Estimates, from a fitted model

# ML-estimated fusion temperature [K]; ML-estimated heat of formation [eV/atom]; ML-estimated thermal conductivity λ [W/mK]; ML-estimated atomic volume [Å³]
Tl4InTe3 | 841, -0.32, 0.42, 32
Ag2GeSbF9 | 587, -2.08, 0.45, 14.6
K2Ge(AsS3)2 | 760, -0.68, 1.1, 26
Ta24O5 | 2488, -0.72, 11, 15.9
Ca2Al2Te7Ge | 1093, -0.88, 0.69, 31
EuPd5 | 1851, -0.40, 33, 17.7
Rb9Tb3SnBr20 | 897, -1.95, 0.39, 38
Y5Rh2 | 1284, -0.59, 1.1, 26
CaPd | 1325, -0.66, 120, 22
TmSeF (P4/nmm) | 1825, -3.11, 3.7, 19.7
Sb2Rh3SSe | 1286, -0.50, 3.8, 18.5
Ni5Zn8 | 1162, -0.25, 90, 12.7
CsIn3SnI3Cl9 | 548, -1.23, 0.39, 34
EuTl4Cl6 | 750, -1.52, 0.46, 31
Co3N (Pnma) | 1293, 0.03, 6.9, 9.8
Li8PbS6 | 1148, -1.25, 1.8, 17.6
MnInGaO4 | 1937, -2.11, 7.3, 12.0
Sr2GeS4 | 1500, -1.64, 1.3, 25
Eu2S3 | 1834, -2.18, 1.9, 22
N3Cl (I4/mcm) | 239, 0.54, 2.5, 18.6
MgCl3 | 621, -1.75, 2.4, 23
BaIn2 | 1182, -0.50, 2.7, 33
KBi (P21/c) | 805, -0.43, 1.0, 40
NaLuF4 | 1223, -3.97, 4.0, 12.5